Surrogate-model predictions

{"compound": "diamond (C)", "system": "N–Cl complex (N_i–Cl_i)", "method": "ML-HSE06", "complex binding energy (isolated defects minus complex) for Cl_i⁰ + N_i⁻ ⇌ (Cl_i–N_i)⁻ [eV]": 2.69}
{"compound": "GaN", "system": "Mn–Ca complex (Mn_i–Ca_Ga)", "method": "estimated HSE06", "remark": "shallow levels aren't counted", "(+/2+) CTL below the CBM [eV]": 1.97}
{"compound": "C54 TiSi2", "system": "migration of the Li_Si–Va_Si pair", "method": "estimated r2SCAN", "migration barrier [eV]": 1.24}
{"compound": "rhombohedral TaLiO3", "system": "Ru_i diffusion, +2 charge state", "method": "ML-r2SCAN", "migration barrier [eV]": 2.2}
{"compound": "A-La2O3", "system": "P–C complex (P_La–C_La)", "method": "estimated HSE06", "remark": "shallow levels aren't counted", "(3-/-) CTL above the VBM [eV]": 4.05}
{"compound": "HfSiO4", "space_group": "I41/amd", "system": "Mn migration by the interstitial mechanism, zircon-type, charge +3", "method": "ML-r2SCAN", "migration barrier [eV]": 0.61}
{"compound": "monoclinic HfO2", "system": "La–In complex (La_Hf–In_Hf)", "method": "surrogate HSE06", "complex binding energy (isolated defects minus complex) for E_F at midgap [eV]": -0.06}
{"compound": "4H-SiC", "system": "migration of the Mo_C–Va_C pair, +3 charge state", "method": "ML-estimated r2SCAN", "migration barrier [eV]": 5.29}
{"compound": "ordered Hf0.5Zr0.5O2", "space_group": "Pc", "system": "Li–vacancy complex (Li_i–Va_Zr), ordered mixed crystal", "method": "ML-HSE06", "remark": "shallow levels aren't counted", "(0/+) CTL above the VBM [eV]": 1.33}
{"compound": "cubic BAs", "space_group": "F-43m", "system": "Si on B's site next to W on B's site", "method": "ML-HSE06", "remark": "shallow levels aren't counted", "(0/+) CTL above the VBM [eV]": 1.64}
{"compound": "tetragonal TiSrO3", "space_group": "I4/mcm", "system": "H–Nb complex (H_i–Nb_Sr)", "method": "surrogate HSE06", "complex binding energy (isolated defects minus complex) for Nb_Sr⁺ + H_i⁺ ⇌ (Nb_Sr–H_i)²⁺ [eV]": 0.29}
{"compound": "zinc-blende ZnS", "system": "Sb_i diffusion, -1 charge state", "method": "ML-predicted r2SCAN", "migration barrier [eV]": 0.75}